Compound, Symmetry, Functional, Static εr
K2CrCO5, P-6, ML-DFT (r2SCAN), 6.6
MgKCl3, No. 127, ML-DFT (r2SCAN), 10.0
Ga2GeO4F2, No. 62, ML-DFT (r2SCAN), 8.2
HoCrS3, Pnma, ML-r2SCAN and HSE06, 17.4
Na3CaFe2P3O12, No. 63, ML-r2SCAN+U and HSE06, 10.0
TaSr2Na3O6, No. 70, ML-DFT (r2SCAN), 13.7
ZnAl2SnP4, Pmn21, ML-r2SCANh, 10.4
RhMnF5, No. 15, ML-r2SCAN+U and HSE06, 7.2
SrS2, Pnnm, ML-HSEsol, 7.8
Dy2CO5, Pnma, ML-r2SCANh, 12.0
Cd3K2Te4, No. 72, ML-DFT (r2SCAN), 12.0
SrGeS2, No. 6, ML-DFT (r2SCAN), 19.6